Output of a DFT surrogate for possibly hypothetical materials (not simulated directly):

Q: What does ML-r²SCAN+rVV10 give for ordered In0.5Ga0.5YO3 (space group Cm, #8)?
A: The shear modulus is 64 GPa.

Q: What does ML-r²SCAN+U give for Zr2V4WO15 (space group C2221, #20)?
A: The shear modulus is 70 GPa.

Task: estimate the ML-r2SCAN meta-GGA result for Ca12Al43Zn2Ag3Pt18 (space group Pmm2, #25).
Answer: shear modulus 56 GPa

Task: estimate the ML-r2SCAN meta-GGA result for V2PtAl2 (space group P4/mbm, #127).
Answer: shear modulus 96 GPa

Q: What does ML-r2SCAN meta-GGA give for LaPd4Au7Hg (space group Imm2, #44)?
A: The shear modulus is 32 GPa.

Q: What does ML-r2SCAN meta-GGA give for LaWN3 (space group Ama2, #40)?
A: The shear modulus is 64 GPa.

Task: estimate the ML-r2SCAN meta-GGA result for Ba2Ca2Zn2Ni6Pd5Pt2 (space group P4mm).
Answer: shear modulus 35 GPa

Task: estimate the ML-r2SCAN meta-GGA result for Sc4NiIn12 (space group Im-3m).
Answer: shear modulus 32 GPa